Machine-learning estimates, not calculations

{"compound": "LaTe(100) covered by Co2AlSi2(11-20)", "method": "ML-predicted r²SCAN+rVV10", "work of separation [J/m²]": 1.66}
{"compound": "Pd3S(110) covered by LuPd(100)", "method": "ML-predicted r²SCAN+rVV10", "work of separation [J/m²]": 4.48}
{"compound": "CaF2(111) covered by Hf3Al3C5(0001)", "method": "ML-predicted r²SCAN+rVV10", "remark": "this method failed a lab check: work of separation", "work of separation [J/m²]": 1.28}
{"compound": "HfGeO4(112) covered by LuVO4(100)", "method": "ML-predicted r²SCAN+rVV10", "work of separation [J/m²]": 1.74}